Formula	Symmetry	Case	Theory	Result
trigonal Ba3Fe3NbPo14Si2	No. 150	temperature: 300 K	ML-r2SCAN+U	isochoric volumetric heat capacity 1.16 MJ/(m³ K)
rhombohedral Au8Bi3Ca	No. 160	-	ML-r2SCAN meta-GGA	density of states at the Fermi level 0.268 per eV per atom
trigonal Al6Ga2MgRh3	No. 164	-	ML-r2SCAN meta-GGA	interband ε2 averaged over 800–2500 nm 31.9
cubic LaV3	No. 223	-	ML-r2SCAN meta-GGA	C44 19.6 GPa
triclinic NiO9Se3Sr2	No. 2	-	ML-r2SCAN+U	mh* (DOS) 8.5 m0
tetragonal AuIn3Pt12	No. 82	-	ML-r2SCAN meta-GGA	cohesion energy 5.20 eV/atom
tetragonal PdRhY2	No. 123	-	ML-r2SCAN meta-GGA	largest intraband plasma frequency 5.77 eV
tetragonal AsRhSr	No. 131	-	ML-r2SCAN meta-GGA	R at λ = 450 nm 43.7 %